Estimated by a model fitted to DFT

* monoclinic hafnium oxide, As atom occupying a Hf lattice site paired with a Hf interstitial: estimated HSE06 hybrid DFT binding energy (positive if they attract) (As_Hf(+1) + Hf_i(+4) → As_Hf–Hf_i(+5)) -0.3 eV